Estimates from a network trained on simulations for materials that may not exist.

ML-DFT-r2SCAN run on Pd2Tl (space group Pnma), Pd–Tl antisite pair, charge: 0 finished: swap energy ΔE_swap for two nearby atoms = 1.39 eV
ML-DFT-r2SCAN run on Mg3Be10N8 (space group P-3m1) finished: bulk modulus B = 190 GPa